Estimates from a network trained on simulations for possibly hypothetical materials (not first-principles results).

[ML-r²SCAN+U+rVV10] LaMnF₆ [Cmcm, No. 63]: energy separation to the next conduction band of the same spin = 1.25 eV
[ML-DFT (r2SCAN)] SrCoPd₆Se₈ [I4̄m2, No. 119]: rms band velocity at the Fermi level = 2.32 ×10⁵ m/s
[ML-r²SCAN+rVV10] Rb₈Mg₇MnBr₂₄ [P6₃/mmc, No. 194]: c-axis electron effective mass = 0.90 m₀
[ML-DFT (r2SCAN)] Sr₈ZrZnGa₃Pt₂ [F222, No. 22]: maximum plasma frequency = 2.10 eV